Estimates, from a fitted model

Columns: ML-estimated band gap [eV]; ML-estimated enthalpy of formation [eV atom⁻¹]; ML-estimated bulk modulus B [GPa]
Sn3Dy2K2O10: 4.09 -2.59 147
TiSrNa2O4: 4.40 -2.80 70
Li0.5Na0.5AsSe2: 1.53 -0.62 23.4
Si2.88Ge0.12N4: 5.24 -1.20 246
Lu0.55Gd0.45VO4: 3.63 -3.14 133
YbCuSb2Se6: 0.60 -0.64 42.4
Bi2Te2.99Se0.01: 0.17 -0.16 33.6
CoNaP2O7: 2.91 -2.28 61
GdO6S2Sb3: 2.64 -1.76 46.2
GaNd3Se6: 1.80 -1.83 64
BiOBr0.69I0.31: 1.97 -1.13 41.8
Cr2NaKCs4F12: 4.41 -3.12 38.8
Cs1.94K0.06ZrBr6: 3.58 -1.96 12.4
GaBi4SbSe9: 0.73 -0.37 41.7
K3Na0.25Ag0.75As2O6F2: 3.79 -1.94 36.7
Cu0.3Ni0.7C2N2: 2.39 0.29 37.2